crystal & space group & case & functional & remark & formation energy in the -1 charge state with the Fermi level at the valence band maximum [eV] \\
\hline
CdZn4Te4S & Imm2 & In on Cd's site, in the growth that favours it most & ML-r2SCAN+rVV10 with HSE06 band edges & further charges may be stable & 2.7 \\
InSiSe$_{3}$ & #12 & fluorine substitutional on selenium, in the growth environment that most promotes this defect & ML-r2SCAN+rVV10 with HSE06 band edges & further charges may be stable & 2.2 \\
Zn$_{2}$CdHgSe$_{4}$ & #121 & lanthanum substitutional on mercury, in the growth environment that most promotes this defect & ML-r2SCAN+rVV10 with HSE06 band edges & further charges may be stable & 4.3 \\
SnCd$_{2}$SiAs$_{4}$ & #82 & arsenic vacancy, in the growth environment that most promotes this defect & ML-r2SCAN+rVV10 with HSE06 band edges & further charges may be stable & 2.4 \\
MgTiO3 & R-3 & N on O's site, in the growth that favours it most & ML-r2SCAN with HSE06 band edges & further charges may be stable & 4.9 \\
Zn$_{2}$HgMgSe$_{4}$ & #121 & selenium vacancy, in the growth environment that most promotes this defect & ML-r2SCAN with HSE06 band edges & further charges may be stable & 4.0 \\
HfO$_{2}$ & #61 & nitrogen substitutional on oxygen, in the growth environment that most promotes this defect & ML-r2SCAN with HSE06 band edges & further charges may be stable & 4.4 \\
Na$_{3}$BP$_{2}$ & #14 & silicon substitutional on phosphorus, in the growth environment that most promotes this defect & ML-r2SCAN with HSE06 band edges & further charges may be stable & 3.7 \\
ZnTeO3 & P21/m & interstitial H, in the growth that favours it most & ML-r2SCAN with HSE06 band edges & further charges may be stable & 4.5 \\
Pt$_{2}$CaS$_{3}$ & #92 & manganese substitutional on calcium, in the growth environment that most promotes this defect & ML-r2SCAN with HSE06 band edges & further charges may be stable & 2.7 \\
TbPtSb & F-43m & Sn on Sb's site, in the growth that favours it most & ML-r2SCAN with HSE06 band edges & further charges may be stable & 0.1 \\
wurtz-stannite HgCu$_{2}$SiSe$_{4}$ & - & promethium substitutional on mercury, in the growth environment that most promotes this defect & ML-r2SCAN with HSE06 band edges & further charges may be stable & 3.2 \\
NbAsO4 & Pna21 & interstitial H, in the growth that favours it most & ML-r2SCAN with HSE06 band edges & further charges may be stable & 4.9 \\
chalcopyrite BeGeP$_{2}$ & - & germanium antisite on the beryllium site, in the growth environment that most promotes this defect & ML-r2SCAN with HSE06 band edges & further charges may be stable & 4.5 \\
Ag2Al2SeS3 & C2 & interstitial H, in the growth that favours it most & ML-r2SCAN with HSE06 band edges & further charges may be stable & 3.7 \\
Al$_{2}$SiO$_{5}$ & #62 & cobalt substitutional on aluminum, in the growth environment that most promotes this defect & ML-r2SCAN with HSE06 band edges & further charges may be stable & 4.4 \\
LiBeN & P21/c & In on Li's site, in the growth that favours it most & ML-r2SCAN with HSE06 band edges & further charges may be stable & 7.1 \\
Ga$_{4}$HgAs$_{4}$Se & #160 & magnesium substitutional on gallium, in the growth environment that most promotes this defect & ML-r2SCAN+rVV10 with HSE06 band edges & further charges may be stable & 1.6 \\
Bi$_{3}$LaS$_{6}$ & #11 & bismuth antisite on the sulfur site, in the growth environment that most promotes this defect & ML-r2SCAN+rVV10 with HSE06 band edges & further charges may be stable & 2.2 \\
AgFe$_{2}$BS$_{4}$ & #82 & iron antisite on the silver site, in the growth environment that most promotes this defect & ML-r2SCAN with HSE06 band edges & further charges may be stable & 2.9 \\
NiInPaS3 & Cmcm & Cr on Ni's site, in the growth that favours it most & ML-r2SCAN+rVV10 with HSE06 band edges & further charges may be stable & 2.2 \\
olivine-type Ca$_{2}$SiSe$_{4}$ & - & bromine substitutional on selenium, in the growth environment that most promotes this defect & ML-r2SCAN+rVV10 with HSE06 band edges & further charges may be stable & 4.1 \\
chalcopyrite MgGeP$_{2}$ & - & carbon substitutional on phosphorus, in the growth environment that most promotes this defect & ML-r2SCAN with HSE06 band edges & further charges may be stable & 3.5 \\